Estimated by a model fitted to DFT

Task: estimate the estimated HSE result for V_Al–Fe_Al in wurtzite AlN in P63mc, hexagonal (remark: shallow levels aren't counted).
Answer: transition level below conduction band (-1/-2) 3.22 eV

Task: estimate the surrogate HSE result for Na_Al–N_O in rhombohedral LaAlO3 in R-3c, rhombohedral (remark: shallow levels aren't counted).
Answer: transition level below conduction band (+5/+3) 5.06 eV

Q: What does surrogate HSE give for Sr_Ga–C_Ga in wurtzite GaN in P63mc, hexagonal (remark: shallow levels aren't counted)?
A: The transition level below conduction band (+1/0) is 2.36 eV.

Task: estimate the surrogate HSE result for Sc_Si–O_C in 4H-SiC in P63mc, hexagonal (remark: shallow levels aren't counted).
Answer: transition level below conduction band (+1/0) 0.62 eV

Q: What does ML-estimated HSE give for V_Ge–Ag_Ge in rutile GeO2 (remark: shallow levels aren't counted)?
A: The transition level below conduction band (+1/0) is 3.17 eV.

Task: estimate the ML-HSE result for Si_Hf–O_Hf in monoclinic HfO2 (remark: shallow levels aren't counted).
Answer: transition level below conduction band (0/-1) 2.48 eV

Q: What does ML-HSE give for Ag on Zr's site next to W on Zr's site in HfZrO4 in Pc (an ordered alloy) (remark: shallow levels aren't counted)?
A: The transition level below conduction band (0/-1) is 4.05 eV.

Task: estimate the ML-HSE result for Cr_i–B_Ga in monoclinic Ga2O3 (remark: shallow levels aren't counted).
Answer: transition level below conduction band (+4/+3) 3.88 eV